Estimated by a model fitted to DFT

crystal, symmetry, case, theory, result
alpha-aluminum(III) oxide, -, In_Al-F_O, ML-estimated HSE06, binding energy (positive if they attract) (F_O(-1) + In_Al(0) → F_O–In_Al(-1)) 2.01 eV
baddeleyite-type hafnium(IV) oxide, -, Fe_i-Ca_Hf, ML-predicted HSE06, binding energy (positive if they attract) (Ca_Hf(-2) + Fe_i(+2) → Ca_Hf–Fe_i(0)) 1.5 eV
alpha-tin(II) oxide, #129, Y_Sn-Ge_Sn, ML-HSE06, binding energy (positive if they attract) (Ge_Sn(0) + Y_Sn(+1) → Ge_Sn–Y_Sn(+1)) 0.09 eV
monoclinic zirconium(IV) oxide, #14, Zn_Zr-Ta_Zr, estimated HSE06, binding energy (positive if they attract) (Ta_Zr(+1) + Zn_Zr(0) → Ta_Zr–Zn_Zr(+1)) 0.21 eV
2H-tungsten(IV) sulfide, #194, Cu_W-Ag_W, ML-HSE06, binding energy (positive if they attract) (Fermi level at the valence band's top) 0.91 eV
wurtzite zinc monoxide, -, Y_Zn-Na_Zn, ML-estimated HSE06, binding energy (positive if they attract) (Na_Zn(-1) + Y_Zn(+1) → Na_Zn–Y_Zn(0)) 0.5 eV
wurtzite gallium mononitride, -, Ni_i-N_Ga, ML-predicted HSE06, binding energy (positive if they attract) (N_Ga(0) + Ni_i(0) → N_Ga–Ni_i(0)) 2.02 eV
zinc-blende gallium monophosphide, #216, H_i-Hf_Ga, ML-estimated HSE06, binding energy (positive if they attract) (Fermi level at the valence band's top) -0.23 eV